Learned estimates of DFT results for known or invented materials (not simulated directly):

When the (30-4) surface of AlIn4N5 (space group P21) is calculated with ML-DFT-r2SCAN, the specific surface energy is 1.65 J m-2.